{"formula": "AuCu3-type TmIn3(110) contact on orthorhombic CsPbBr3(010)", "xc": "ML-r2SCAN+rVV10 with HSE06 band edges", "remark": "this method failed a lab check; 4f levels left out", "hole barrier [eV]": 1.5}
{"formula": "tetragonal Y2BiO2(001) contact on tetragonal FeGa3(111)", "xc": "ML-r2SCAN+rVV10 with HSE06 band edges", "remark": "this method failed a lab check", "hole barrier [eV]": 0.5}
{"formula": "bcc V(100) contact on monoclinic SrGa4O7(100)", "xc": "ML-r2SCAN+rVV10 with HSE06 band edges", "remark": "this method failed a lab check", "hole barrier [eV]": 3.9}
{"formula": "orthorhombic IrGe(001) contact on tetragonal AlGaAs2(112) [zincblende (110)]", "xc": "ML-r2SCAN+rVV10 with HSE06 band edges", "remark": "this method failed a lab check", "hole barrier [eV]": 0.7}
{"formula": "hexagonal Ti2InN(10-10) contact on rhombohedral Ag3AsSe3(11-20)", "xc": "ML-r2SCAN+rVV10 with HSE06 band edges", "remark": "this method failed a lab check", "hole barrier [eV]": 0.5}
{"formula": "Fm-3m HoAs(100) on Fm-3m CdF2(110)", "xc": "ML-r2SCAN+rVV10 with HSE06 band edges", "remark": "this method failed a lab check; 4f levels left out", "hole barrier [eV]": 5.1}
{"formula": "orthorhombic Ni2Ge(101) contact on cubic AlAs(111)A, coincidence cell 2", "xc": "ML-r2SCAN+rVV10 with HSE06 band edges", "remark": "this method failed a lab check", "hole barrier [eV]": 1.0}
{"formula": "P4/mmm TiAlN2(001) [rock salt (100)] on I41/a HfGeO4(001)", "xc": "ML-r2SCAN+rVV10 with HSE06 band edges", "remark": "this method failed a lab check", "hole barrier [eV]": 5.1}
{"formula": "D03 LaMg3(100) contact on orthorhombic BaAu2P4(011)", "xc": "ML-r2SCAN+rVV10 with HSE06 band edges", "remark": "this method failed a lab check", "hole barrier [eV]": 0.5}
{"formula": "cubic CoSi2(110) contact on PbFCl-type LaSF(101), coincidence cell 3", "xc": "ML-r2SCAN+rVV10 with HSE06 band edges", "remark": "this method failed a lab check", "hole barrier [eV]": 2.2}
{"formula": "tetragonal TiGa3(101) contact on tetragonal Bi2O2Se(103)", "xc": "ML-r2SCAN+rVV10 with HSE06 band edges", "remark": "this method failed a lab check", "hole barrier [eV]": 1.4}
{"formula": "Fm-3m Ag(100) on P63mc AlN(10-10), fit 2", "xc": "ML-r2SCAN+rVV10 with HSE06 band edges", "remark": "this method failed a lab check", "hole barrier [eV]": 2.6}
{"formula": "cubic ZrN(100) contact on rhombohedral NaLuS2(10-14)", "xc": "ML-r2SCAN+rVV10 with HSE06 band edges", "remark": "this method failed a lab check", "hole barrier [eV]": 2.9}
{"formula": "cubic ErSb(100) contact on orthorhombic Rb2ZnCl4(001)", "xc": "ML-r2SCAN+rVV10 with HSE06 band edges", "remark": "this method failed a lab check; 4f levels left out", "hole barrier [eV]": 4.7}
{"formula": "orthorhombic PtSi(100) contact on spinel Co3O4(110)", "xc": "ML-r2SCAN+rVV10 with HSE06 band edges", "remark": "this method failed a lab check", "hole barrier [eV]": 2.0}
{"formula": "Mn5Si3-type Y5Si3(10-10) contact on cubic In2O3(110)", "xc": "ML-r2SCAN+rVV10 with HSE06 band edges", "remark": "this method failed a lab check", "hole barrier [eV]": 3.1}
{"formula": "rhombohedral LiPb(01-12) contact on orthorhombic Sc2Te3(001)", "xc": "ML-r2SCAN+rVV10 with HSE06 band edges", "remark": "this method failed a lab check", "hole barrier [eV]": 0.2}
{"formula": "Pm-3m PdCu3(111) on Fm-3m CaS(100)", "xc": "ML-r2SCAN+rVV10 with HSE06 band edges", "remark": "this method failed a lab check", "hole barrier [eV]": 2.3}
{"formula": "cubic YMg(110) contact on tetragonal BaWO4(101)", "xc": "ML-r2SCAN+rVV10 with HSE06 band edges", "remark": "this method failed a lab check", "hole barrier [eV]": 5.6}
{"formula": "α-Ti3SiC2(0001) contact on monoclinic AlGa3N4(010) [wurtzite (11-20)]", "xc": "ML-r2SCAN+rVV10 with HSE06 band edges", "remark": "this method failed a lab check", "hole barrier [eV]": 2.8}
{"formula": "rhombohedral PdCoO2(01-12) contact on cubic SrS(100)", "xc": "ML-r2SCAN+rVV10 with HSE06 band edges", "remark": "this method failed a lab check", "hole barrier [eV]": 1.6}
{"formula": "Cmcm Hf3AlN(010) on F-43m GaP(110)", "xc": "ML-r2SCAN+rVV10 with HSE06 band edges", "remark": "this method failed a lab check", "hole barrier [eV]": 1.0}
{"formula": "tetragonal HfH2(101) contact on orthorhombic ScAlO3(110)", "xc": "ML-r2SCAN+rVV10 with HSE06 band edges", "remark": "this method failed a lab check", "hole barrier [eV]": 4.5}
{"formula": "P-3m1 Ta2C(0001) on Cc Ga2S3(010)", "xc": "ML-r2SCAN+rVV10 with HSE06 band edges", "remark": "this method failed a lab check", "hole barrier [eV]": 1.8}
{"formula": "orthorhombic PtGe(011) contact on hexagonal GaN(0001)A, coincidence cell 2", "xc": "ML-r2SCAN+rVV10 with HSE06 band edges", "remark": "this method failed a lab check", "hole barrier [eV]": 2.1}
{"formula": "fcc Au(111) contact on tetragonal GeO2(101), coincidence cell 2", "xc": "ML-r2SCAN+rVV10 with HSE06 band edges", "remark": "this method failed a lab check", "hole barrier [eV]": 3.3}
{"formula": "P-3m1 Ag2F(10-10) on P63mc KSnAs(10-10)", "xc": "ML-r2SCAN+rVV10 with HSE06 band edges", "remark": "this method failed a lab check", "hole barrier [eV]": -0.2}
{"formula": "cubic RuAl(110) contact on triclinic Fe3Al2Si3(001)", "xc": "ML-r2SCAN+rVV10 with HSE06 band edges", "remark": "this method failed a lab check", "hole barrier [eV]": 0.2}
{"formula": "Pm-3n V3Sn(100) on Fm-3m Cs2ZrCl6(110)", "xc": "ML-r2SCAN+rVV10 with HSE06 band edges", "remark": "this method failed a lab check", "hole barrier [eV]": 4.3}
{"formula": "cubic Mo3Ge(111) contact on monoclinic LaVO4(001)", "xc": "ML-r2SCAN+rVV10 with HSE06 band edges", "remark": "this method failed a lab check", "hole barrier [eV]": 4.3}
{"formula": "monoclinic Ni3Sn4(001) contact on L-Mg2NF(001)", "xc": "ML-r2SCAN+rVV10 with HSE06 band edges", "remark": "this method failed a lab check", "hole barrier [eV]": 2.2}
{"formula": "orthorhombic FeAl6(001) contact on trigonal CaMg2Bi2(0001)", "xc": "ML-r2SCAN+rVV10 with HSE06 band edges", "remark": "this method failed a lab check", "hole barrier [eV]": -0.2}